Approximate values from a learned model (not calculations):

We ran ML-r²SCAN on Cs21Mg2BC3N5Cl19 (P-1, no. 2) and found that its 66 component of the elastic stiffness tensor in Voigt notation is 10.1 GPa.
We ran ML-r²SCAN on LiZn2As2HS8 (P21/c, no. 14) and found that its highest polar longitudinal optical phonon frequency is 1980 cm^-1.